Learned estimates of DFT results for real and hypothetical materials (not simulated directly):

ML-r2SCAN+rVV10 gives a-Ti54La15Si23H8 (density 3.048 g/cm³) (remark: a learned potential made the glass) a formation energy of -0.07 eV/atom.
ML-r2SCAN+rVV10 gives a-Y25Te45S30 (remark: a learned potential made the glass) a formation energy of -0.88 eV/atom.
ML-r2SCAN+rVV10 predicts that a-As11Te59S30 (remark: a learned potential made the glass) has a formation energy of 0.10 eV/atom.
ML-r2SCAN+rVV10 predicts that amorphous 95.8GeO2·4.2B2O3 (remark: a learned potential made the glass) has a formation energy of -1.77 eV/atom.